Estimates only: a machine-learned model predicted what each named method would give, and no value below is a calculation or measurement. Some random noise has been added.

Evaluating the pair binding energy (neutral charge states, negative if unbound) for the nearest-neighbour configuration of one Ni atom in an interstitial position and S on the N sublattice in GaN with ML-predicted HSE06 gives 0.9 eV.
Turning to a pair of adjacent defects in TiO2 (I41/amd) comprising substitutional Br on the O site and an extra Na atom between lattice sites (remark: all defects neutral), the ML-predicted HSE06 binding energy amounts to 0.0 eV.
The ML-predicted HSE06 value of the pair binding energy (energy of the isolated neutral defects minus that of the neutral pair) for Nb at an interstitial site adjacent to Cu at an interstitial site in polar orthorhombic HfO2 is -0.1 eV.
Note on a complex of the Cd-on-Ga substitution and an interstitial Cr atom at nearest-neighbour separation in Ga2O3 (C2/m): pair binding energy (energy of the isolated neutral defects minus that of the neutral pair) with ML-predicted HSE06 is 4.2 eV.
The binding energy (drop in energy from two distant neutral defects to one neutral pair) obtained with ML-predicted HSE06 for Cu2O (Pn-3m) containing interstitial Ta and the Nb interstitial as nearest neighbours is about 0.6 eV.
[ML-predicted HSE06] The binding energy (neutral pair relative to its separate neutral parts, positive if bound) for the Ga vacancy paired with Ag on the Ga sublattice at nearest-neighbour distance in GaN is about 0.6 eV.
Method: ML-predicted HSE06; property: binding energy (separated minus paired, all defects neutral); structure: a pair of adjacent defects in Y2O3 comprising one Hf atom in place of a host Y atom and Ba occupying one Y site; value: 4.62 eV.
We report the ML-predicted HSE06 neutral-pair binding energy for a pair of adjacent defects in rhombohedral LaAlO3 comprising the S_i defect and the Hf-on-Al substitution as 3.78 eV.
The ML-predicted HSE06 result for the neutral complex binding energy of a complex of a single In atom replacing Hf and As on the Zr sublattice at nearest-neighbour separation in Hf0.5Zr0.5O2 in hafnia's polar orthorhombic form, with Hf and Zr in alternate (001) planes is about 4.6 eV.
Next is a defect pair in HfO2 (P21/c) with a single Ba atom replacing Hf next to the H-on-O substitution (remark: all defects neutral), where ML-predicted HSE06 puts the defect-defect binding energy at about 2.2 eV.
